Estimated by a model fitted to DFT

crystal; method; remark; work of separation [J/m²]
Ti2C (100) deposited on RbCaF3 (100); estimated r²SCAN+rVV10; this method failed a lab check: work of separation; 1.37
Nb (100) deposited on NiSb (0001); estimated r²SCAN+rVV10; -; 4.21
NbAs (101) deposited on Mo2C (101); estimated r²SCAN+rVV10; -; 3.94
InSb (100) deposited on ScN (100); estimated r²SCAN+rVV10; -; 0.79
P6/mmm ThNi2(0001) on P63/mmc NbSe2(0001); estimated r²SCAN+rVV10; -; 2.44
Pt6Si5 (001) deposited on B6As (0001); estimated r²SCAN+rVV10; this method failed a lab check: work of separation; 3.61
hexagonal Co (0001) deposited on YPt2 (111); estimated r²SCAN+rVV10; -; 3.32
HoS (100) deposited on NiSb2 (010); estimated r²SCAN+rVV10; -; 1.18
TiN (100) deposited on VFeSb (100); estimated r²SCAN+rVV10; this method failed a lab check: work of separation; 2.31
Pd (100) deposited on Zr5Si3 (0001); estimated r²SCAN+rVV10; -; 5.09
Y4C5 (100) deposited on cubic ZrO2 (111); estimated r²SCAN+rVV10; this method failed a lab check: work of separation; 1.52
CuAl2 (110) deposited on CuAu3 (111); estimated r²SCAN+rVV10; -; 2.79